Machine-learning estimates, not calculations

Calculations on Nb at a site normally held by Hf as a nearest neighbour of an extra O atom between lattice sites in o-HfO2 [Pca21] with ML-HSE06 (remark: shallow levels aren't counted) yield a thermodynamic -3/-4 level above the valence band of 5.77 eV. Calculations on the F-on-Si substitution and an interstitial C atom on neighbouring sites in 4H-SiC with ML-estimated HSE06 (remark: shallow levels aren't counted) yield a E(+2/+1) − E_VBM of 0.33 eV. With ML-estimated HSE06, we obtain for a missing Al atom beside substitutional Lu on the Al sublattice in α-Al2O3 (remark: shallow levels aren't counted) a transition level for -1/-2 relative to the VBM of 1.89 eV.